ML-r²SCAN predicts that triclinic Al₄Ba₃O₉ (No. 2) has a Fröhlich polaron constant α of conduction electrons of 2.8.
ML-r²SCAN predicts that orthorhombic K₃YIn₂O₆ (No. 58) has a Fröhlich polaron constant α of conduction electrons of 1.9.
ML-r²SCAN gives ScVRh2Sb2 (Pmn21) a Fröhlich polaron constant α of conduction electrons of 0.4.
ML-r²SCAN predicts that RbNa2AsO4 (I-42m) has a Fröhlich polaron constant α of conduction electrons of 3.1.
ML-r²SCAN predicts that rhombohedral BaCa₂V₂O₈ (No. 146) has a Fröhlich polaron constant α of conduction electrons of 9.
ML-r²SCAN gives orthorhombic InBiO₃ (No. 62) a Fröhlich polaron constant α of conduction electrons of 2.3.
ML-r²SCAN predicts that tetragonal MnCuBr₄ (No. 82) has a Fröhlich polaron constant α of conduction electrons of 2.9.
ML-r²SCAN gives monoclinic Al₂Sr₃P₄ (No. 5) a Fröhlich polaron constant α of conduction electrons of 1.3.
ML-r2SCAN+rVV10 and r2SCAN predicts that NpS2Br2 (C2/m) has a Fröhlich polaron constant α of conduction electrons of 5.
ML-r²SCAN gives monoclinic Pb₂Cl₃F (No. 12) a Fröhlich polaron constant α of conduction electrons of 4.
ML-r2SCAN+rVV10 and r2SCAN gives trigonal Ca₂CdP₂ (No. 164) a Fröhlich polaron constant α of conduction electrons of 0.9.
ML-r²SCAN predicts that hexagonal Sc₂BP₃O₁₂ (No. 176) has a Fröhlich polaron constant α of conduction electrons of 7.